Learned estimates of DFT results for known or invented materials

We ran ML-r2SCAN+rVV10 on amorphous Si75N21Nb4 at 2.537 g/cm³ (remark: a learned potential made the glass) and found that its Young's modulus is 142 GPa.
When amorphous Ti78Zr12Sr10 oxide is calculated with ML-r2SCAN+rVV10 (remark: a learned potential made the glass), the Young's modulus is 115 GPa.
We ran ML-r2SCAN+rVV10 on amorphous AlSiSe (atomic ratio Al:Si:Se = 23:16:61) (remark: a learned potential made the glass) and found that its Young's modulus is 27 GPa.
We ran ML-r2SCAN+rVV10 on amorphous Ca–Si–O–N (28.6 at.% Ca, 17.6 at.% Si, 33.9 at.% O and 19.9 at.% N) (remark: a learned potential made the glass) and found that its Young's modulus is 93 GPa.